Estimates for ideal, clean interfaces

According to ML-predicted r²SCAN+rVV10, Pm-3m ThTe(111) on Fm-3m SrF2(111) (remark: this method failed a lab check: work of separation) has a work per unit area to separate the interface into two free surfaces of 0.67 J/m^2.
According to ML-predicted r²SCAN+rVV10, a CuZn(110) coating on SnO2(101) (rutile type) (remark: this method failed a lab check: a work of adhesion's change between two substrates) has a reversible work per unit area to separate the interface into two free surfaces of 1.78 J/m^2.
According to ML-predicted r²SCAN+rVV10, Ti4O5(101) grown on PtSe2(0001) has a work per unit area to separate the interface into two free surfaces of 2.27 J/m^2.
According to ML-predicted r²SCAN+rVV10, WC(10-11) grown on NbB2(0001) has a work per unit area to separate the interface into two free surfaces of 5.61 J/m^2.
At the ML-predicted r²SCAN+rVV10 level, HfTe2(0001) grown on NiF2(110) (remark: this method failed a lab check: work of separation) shows a work per unit area to separate the interface into two free surfaces of 0.33 J/m^2.
At the ML-predicted r²SCAN+rVV10 level, tetragonal MoO2(101) grown on ZrSi2(001) shows a work per unit area to separate the interface into two free surfaces of 2.35 J/m^2.
According to ML-predicted r²SCAN+rVV10, Ti6O(0001) grown on PdSi(011) has a work per unit area to separate the interface into two free surfaces of 3.84 J/m^2.
According to ML-predicted r²SCAN+rVV10, Be(0001) on BN(110) (zinc blende structure) (remark: this method failed its lab check) has a reversible work per unit area to separate the interface into two free surfaces of 1.51 J/m^2.
At the ML-predicted r²SCAN+rVV10 level, Al(100) grown on LaRh(111) shows a work per unit area to separate the interface into two free surfaces of 2.53 J/m^2.
According to ML-predicted r²SCAN+rVV10, P63/mmc Cr2AlC(10-10) on P63/mmc V2AlC(10-10) has a work per unit area to separate the interface into two free surfaces of 5.05 J/m^2.
According to ML-predicted r²SCAN+rVV10, Pm-3m KTaO3(110) on Cmcm AgCuS(010) has a work per unit area to separate the interface into two free surfaces of 0.71 J/m^2.
At the ML-predicted r²SCAN+rVV10 level, C2/c Cu6Sn5(100) on Pnma Pd3B(110) shows a work per unit area to separate the interface into two free surfaces of 2.6 J/m^2.
According to ML-predicted r²SCAN+rVV10, Cmcm Sr2Ta2O7(010) on P-43m Cu3TaTe4(100) has a work per unit area to separate the interface into two free surfaces of 0.54 J/m^2.
According to ML-predicted r²SCAN+rVV10, a Ni(111) coating on MoB2(10−14) (rhombohedral MoB2 type) (remark: this method has passed no lab check, and failed one on pairs that react) has a reversible work per unit area to separate the interface into two free surfaces of 3.92 J/m^2.
At the ML-predicted r²SCAN+rVV10 level, AlAs(110) grown on Sr2PdO3(001) shows a work per unit area to separate the interface into two free surfaces of 0.92 J/m^2.
According to ML-predicted r²SCAN+rVV10, PdHg(110) grown on TaNi2(001) has a work per unit area to separate the interface into two free surfaces of 3.01 J/m^2.
At the ML-predicted r²SCAN+rVV10 level, P21/m Ta2Se3(10-1) on Fm-3m Fe3Si(110) shows a work per unit area to separate the interface into two free surfaces of 1.37 J/m^2.
At the ML-predicted r²SCAN+rVV10 level, ScS(100) grown on rhombohedral Al2O3(11-23) (remark: this method failed a lab check: work of separation) shows a work per unit area to separate the interface into two free surfaces of 1.56 J/m^2.
According to ML-predicted r²SCAN+rVV10, TiGa3(001) grown on ZrSiS(001) has a work per unit area to separate the interface into two free surfaces of 1.28 J/m^2.
According to ML-predicted r²SCAN+rVV10, Ti3SiC2(0001) grown on MgSe(100) (remark: this method failed a lab check: work of separation) has a work per unit area to separate the interface into two free surfaces of 2.13 J/m^2.
According to ML-predicted r²SCAN+rVV10, Zr(0001) grown on Mg2Sn(110) (remark: this method failed a lab check: work of separation) has a work per unit area to separate the interface into two free surfaces of 2.13 J/m^2.
At the ML-predicted r²SCAN+rVV10 level, trigonal GeO2(10-10) grown on GaAs(110) shows a work per unit area to separate the interface into two free surfaces of 1.63 J/m^2.
According to ML-predicted r²SCAN+rVV10, Fm-3m NaF(100) on I-43d Sc4C3(100) has a work per unit area to separate the interface into two free surfaces of 1.05 J/m^2.
According to ML-predicted r²SCAN+rVV10, P63/mmc Dy(0001) on Im-3m Ta(111) has a work per unit area to separate the interface into two free surfaces of 3.45 J/m^2.